Calculated results with some random noise added

crystal  symmetry  case  functional  remark  result
C  Fd-3m  Al_C substitution next to P at a C site  approximate HSE06  -  Fermi-level-dependent binding energy at the valence band's top -1.32 eV
rutile TiO2  -  nearest-neighbor pair of substitutional niobium on the titanium sublattice and aluminum in place of one titanium atom  approximate HSE06  sensitive to the host's soft mode  binding energy (positive if they attract) (Al_Ti(+1) + Nb_Ti(+1) → Al_Ti–Nb_Ti(+2)) -0.28 eV
silicon  -  complex of Au on the Si site and a Li_i interstitial  approximate HSE06  -  charge-conserving binding energy for Au_Si(-1) + Li_i(+1) + 2 e⁻ → Au_Si–Li_i(-2) 1.17 eV
bulk hexagonal BN  -  Mg on B's site next to Mg on B's site  approximate HSE06  Mg_B–Mg_B can rearrange into a lower defect  binding energy (positive if they attract) (Mg_B(0) + Mg_B(0) → Mg_B–Mg_B(0)) 3.11 eV
CaF2  Fm-3m  nearest-neighbor pair of an extra, interstitial hydrogen atom and a V_Ca vacancy  approximate HSE06  -  complex binding energy, v_Ca(-1) + H_i(+1) → v_Ca–H_i(0) 2 eV
zinc-blende GaAs  -  complex of a B atom occupying a Ga site and S substituting for As  approximate HSE06  -  binding energy of the pair in charge state 0 -0.51 eV
wurtzite AlN  P63mc  single Mg atom replacing Al paired with Zn substituting for Al at nearest-neighbour distance  approximate HSE06  -  complex binding energy, Mg_Al(-1) + Zn_Al(-1) → Mg_Al–Zn_Al(-2) -0.38 eV
orthorhombic Si2N2O  -  P on Si's site next to interstitial H  approximate HSE06  P_Si–H_i(+2) is lower with its parts further apart  binding energy with the Fermi level at the valence band's top -1.06 eV
wurtzite GaN  -  -3 state of Y substituting Ga and migrating via a Ga vacancy  approximate r2SCAN  -  hopping barrier for long-range diffusion (within the (0 0 1) plane) 2.31 eV
hexagonal La2O3  -  Sr on La's site next to Zr on La's site  approximate HSE06  the host may rearrange around Sr_La–Zr_La(+1)  binding energy (attraction positive) for Sr_La(0) + Zr_La(+1) → Sr_La–Zr_La(+1) 0.35 eV
low quartz (SiO2)  -  V_Si-H_i complex  approximate HSE06  v_Si–H_i(-3) may not be converged  transition level above valence band (-2/-3) 4.74 eV
Hf0.5Zr0.5O2 in hafnia's polar orthorhombic form, with Hf and Zr in alternate (001) planes  -  Ta_int in charge state +2, unpaired electrons: 1  approximate r2SCAN  -  migration barrier (along [0 0 1]) 2.18 eV
monoclinic ZrO2  P21/c  C substituting for O with a single Cl atom replacing O as its nearest neighbour  approximate HSE06  a level of C_O–Cl_O may be missing  reaction energy gain for C_O(-2) + Cl_O(0) → C_O–Cl_O(-2) 0.52 eV
α-Al2O3  -  Ge_Al-La_Al complex  approximate HSE06  -  E_B (neutral) 0.15 eV
bixbyite In2O3  -  Ca_In–V_In complex with charge -4  approximate r2SCAN  The guest and the vacancy have formal charges of one sign, so they may repel, and be kept together only by the definition  kinetic barrier to long-range diffusion (in all three dimensions) 2.21 eV
zinc-blende SiGe  -  complex of a V_Si vacancy and a vacant silicon site, an ordered alloy  approximate HSE06  v_Si–v_Si(0) can rearrange into a lower defect; v_Si–v_Si(-2) can rearrange into a lower defect; v_Si–v_Si can rearrange into a lower defect  transition level above valence band (0/-2) 0.65 eV